Estimates for ideal, clean interfaces

compound, functional, remark, interface separation energy [J/m²]
Fm-3m Co2MnGa(100) on R-3m LiPb(10-11), ML-predicted r2SCAN+rVV10, -, 2.26
R32 Ni3S2(10-11) on Pm-3m CuAu3(111), ML-predicted r2SCAN+rVV10, -, 1.45
I4/mmm WSi2(110) on Fm-3m ZrB12(111), ML-predicted r2SCAN+rVV10, -, 4.09
P63/mcm Sc5Ge3(0001) on R3m Sb2TeSe2(0001), ML-predicted r2SCAN+rVV10, this method failed a lab check: work of separation, 2.01